Surrogate-model predictions (not calculations)

Cs9K9Nb2Po6O26 (P1) by ML-r²SCAN+rVV10 => estimated bandgap energy 2.9 eV
glassy In0.44W0.24Si0.19Al0.13Ox by ML-r²SCAN+rVV10 (remark: a learned potential made the glass) => density 5.6 g/cm³